Q: What does ML-r²SCAN give for ScRu on ZnO(0001)?
A: The interfacial energy σ is -2.92 J/m².

Task: estimate the ML-r²SCAN result for Hf3Ge2 on 4H-SiC(000-1).
Answer: interfacial energy σ 1.80 J/m²

Q: What does ML-r²SCAN give for WIr on O-terminated diamond(110)?
A: The interfacial energy σ is 0.39 J/m².

Q: What does ML-r²SCAN give for TaV₂ on InP(100)?
A: The interfacial energy σ is -0.38 J/m².

Task: estimate the ML-r²SCAN result for Rh₂Si on ZnO(0001).
Answer: interfacial energy σ 1.02 J/m²

Q: What does ML-r²SCAN give for V3Si on β-Ga2O3(-201)?
A: The interfacial energy σ is -0.68 J/m².

Task: estimate the ML-r²SCAN result for PdSn on β-Ga₂O₃(2̄01).
Answer: interfacial energy σ 1.41 J/m²

Q: What does ML-r²SCAN give for CuAl on AlGaSb₂(110)?
A: The interfacial energy σ is 1.01 J/m².

Task: estimate the ML-r²SCAN result for PdGa on GaN(0001).
Answer: interfacial energy σ 1.61 J/m²

Q: What does ML-r²SCAN give for WGe2 on 3C-SiC(110)?
A: The interfacial energy σ is 2.47 J/m².

Q: What does ML-r²SCAN give for CuGa₂ on AlSb(001)?
A: The interfacial energy σ is 0.64 J/m².

Task: estimate the ML-r²SCAN result for Mo₃Ge on 6H-SiC(0001).
Answer: interfacial energy σ 2.10 J/m²

Task: estimate the ML-r²SCAN result for CoGa₃ on N-terminated diamond(100).
Answer: interfacial energy σ 3.17 J/m²

Q: What does ML-r²SCAN give for TiPt8 on Si(001), with segregated Ti?
A: The interfacial energy σ is -1.49 J/m².

Q: What does ML-r²SCAN give for Zr₅Te₄ on GaN(0001)?
A: The interfacial energy σ is 0.60 J/m².

Task: estimate the ML-r²SCAN result for Ta on c-BN(001).
Answer: interfacial energy σ 3.10 J/m²

Q: What does ML-r²SCAN give for Y2C on CdZnTe2(110)?
A: The interfacial energy σ is -0.93 J/m².

Q: What does ML-r²SCAN give for Hf2Ni on GaN(0001)?
A: The interfacial energy σ is -2.18 J/m².

Q: What does ML-r²SCAN give for YPd₃ on InAs(100)?
A: The interfacial energy σ is 0.33 J/m².

Task: estimate the ML-r²SCAN result for Zr₅Si₃ on ZnO(0001).
Answer: interfacial energy σ -2.87 J/m²

Q: What does ML-r²SCAN give for Nb3Ir on diamond(111)?
A: The interfacial energy σ is 3.54 J/m².

Q: What does ML-r²SCAN give for HfSn on GaN(101̄0)?
A: The interfacial energy σ is -0.18 J/m².

Q: What does ML-r²SCAN give for Ti₅Si₃ on AlSb(001)?
A: The interfacial energy σ is 1.06 J/m².

Q: What does ML-r²SCAN give for NiB on Si(100)?
A: The interfacial energy σ is 0.53 J/m².

Task: estimate the ML-r²SCAN result for TiPt3 on 4H-SiC(0001).
Answer: interfacial energy σ 0.97 J/m²

Q: What does ML-r²SCAN give for TaSi₂ on CdSe(101̄0)?
A: The interfacial energy σ is 1.58 J/m².

Task: estimate the ML-r²SCAN result for VAu₂ on InP(100).
Answer: interfacial energy σ 0.59 J/m²

Task: estimate the ML-r²SCAN result for WN on CdS(10-10).
Answer: interfacial energy σ -0.69 J/m²

Q: What does ML-r²SCAN give for NiAs on O-terminated diamond(111)?
A: The interfacial energy σ is -1.75 J/m².

Q: What does ML-r²SCAN give for Al on diamond(001)?
A: The interfacial energy σ is 3.42 J/m².

Task: estimate the ML-r²SCAN result for VPd₃ on Si(111).
Answer: interfacial energy σ -0.98 J/m²

Task: estimate the ML-r²SCAN result for HfGa₃ on H-terminated diamond(111).
Answer: interfacial energy σ 0.27 J/m²